HfSi2/InAs(001) interface
functional: ML-r2SCAN
specific interfacial energy: 0.08 J/m²

CoGa/AlGaAs2(001) interface
functional: ML-r2SCAN
specific interfacial energy: 0.96 J/m²

Pt2Sn3/InP(001) interface
functional: ML-r2SCAN
specific interfacial energy: 0.76 J/m²

V2AlC/AlSb(110) interface
functional: ML-r2SCAN
specific interfacial energy: 1.19 J/m²

V3Pt/AlAs(110) interface
functional: ML-r2SCAN
specific interfacial energy: 1.15 J/m²

NiSb/Si(110) interface
functional: ML-r2SCAN
specific interfacial energy: 0.55 J/m²

Ta3Sn/H-terminated diamond(111) interface
functional: ML-r2SCAN
specific interfacial energy: 0.57 J/m²

ScCo on InP(001)
functional: ML-r2SCAN
specific interfacial energy: -0.55 J/m²

CoSi2/O-terminated diamond(111) interface
functional: ML-r2SCAN
specific interfacial energy: -4.92 J/m²

La3Sn7/AlGaSb2(001) interface
functional: ML-r2SCAN
specific interfacial energy: -0.03 J/m²

TiP/Si(111) interface
functional: ML-r2SCAN
specific interfacial energy: 1.38 J/m²

Ti3Pt5/Si(001) interface
functional: ML-r2SCAN
specific interfacial energy: 0.46 J/m²

Y2C on GaP(001)
functional: ML-r2SCAN
specific interfacial energy: -1.57 J/m²

Au3Cu/H-terminated diamond(111) interface
functional: ML-r2SCAN
specific interfacial energy: -0.27 J/m²

TiFe/SiGe(110) interface
functional: ML-r2SCAN
specific interfacial energy: 0.69 J/m²

Zr3Au/CdS(000-1) interface
functional: ML-r2SCAN
specific interfacial energy: -1.26 J/m²

Ti2Cu3/AlGaN2(000-1) interface
functional: ML-r2SCAN
specific interfacial energy: -0.37 J/m²

HfGe on AlAs(110)
functional: ML-r2SCAN
specific interfacial energy: 0.88 J/m²

TiSb2/β-Ga2O3(010) interface
functional: ML-r2SCAN
specific interfacial energy: -0.38 J/m²

Cu2Sb/CdS(10-10) interface
functional: ML-r2SCAN
specific interfacial energy: 0.54 J/m²

MoPt2Si3/GaN(0001) interface
functional: ML-r2SCAN
specific interfacial energy: 1.13 J/m²

TaB2/CdZnTe2(001) interface
functional: ML-r2SCAN
specific interfacial energy: 1.27 J/m²

ZrC/diamond(001) interface
functional: ML-r2SCAN
specific interfacial energy: 4.44 J/m²

TiSb2/6H-SiC(000-1) interface
functional: ML-r2SCAN
specific interfacial energy: 1.73 J/m²